Estimated by a model fitted to DFT

Within estimated r2SCAN+rVV10, Na2HgO2 (001) [I4/mmm]/BeSe (100) [F-43m] is found to have a work of separation of 1.1 J/m².
Ti (10-10) [P63/mmc]/NbSb2 (20-1) [C2/m] was studied in estimated r2SCAN+rVV10, where its work of separation equals 3.31 J/m².
I4/mmm NbGa3(112) on P63/mmc Dy(10-11) was studied in estimated r2SCAN+rVV10, where its work of separation equals 2.72 J/m².
HfN (100) [Fm-3m]/GeO2 (10-11) [P3121] was studied in estimated r2SCAN+rVV10 (remark: this method failed a lab check: work of separation), where its work of separation equals 2.99 J/m².
Ag (110) [Fm-3m]/BaWO4 (001) [I41/a] was studied in estimated r2SCAN+rVV10 (remark: this method failed a lab check: work of separation), where its work of separation equals 0.6 J/m².
Within estimated r2SCAN+rVV10, Sb (0001) [R-3m]/NbIr (101) [P4/mmm] is found to have a work of separation of 1.67 J/m².
NaRhO2 (10-14) [R-3m]/KInTe2 (211) [I4/mcm] was studied in estimated r2SCAN+rVV10, where its work of separation equals 0.87 J/m².
La(111) on OsO2(101) (rutile structure) was studied in estimated r2SCAN+rVV10 (remark: this method has passed no lab check, and failed one on pairs that react), where its work of separation equals 4.38 J/m².
KLuS2 (0001) [R-3m]/La2Pd2O5 (100) [P42/m] was studied in estimated r2SCAN+rVV10, where its work of separation equals 0.69 J/m².
PrMg (100) [Pm-3m]/YCu5 (10-10) [P6/mmm] was studied in estimated r2SCAN+rVV10, where its work of separation equals 2.31 J/m².
Within estimated r2SCAN+rVV10, R-3m As(0001) on Pm-3m TiIr3(110) is found to have a work of separation of 2.72 J/m².
Within estimated r2SCAN+rVV10, HoTe (100) [Fm-3m]/CuGaO2 (01-12) [R-3m] (remark: this method failed a lab check: work of separation) is found to have a work of separation of 1.22 J/m².
Within estimated r2SCAN+rVV10, Pd3Te2 (110) [Cmcm]/BaS3 (100) [P-421m] (remark: this method failed a lab check: work of separation) is found to have a work of separation of 0.9 J/m².
Within estimated r2SCAN+rVV10, Fm-3m KI(110) on P21 HfZrO4(001) [ferroelectric hafnia (100)] is found to have a work of separation of 0.4 J/m².
CaAg (010) [Cmcm]/SrSi6N8 (010) [Imm2] was studied in estimated r2SCAN+rVV10 (remark: this method failed a lab check: work of separation), where its work of separation equals 1.89 J/m².
ScPt3 (111) [Pm-3m]/BaAg5 (0001) [P6/mmm] was studied in estimated r2SCAN+rVV10, where its work of separation equals 2.69 J/m².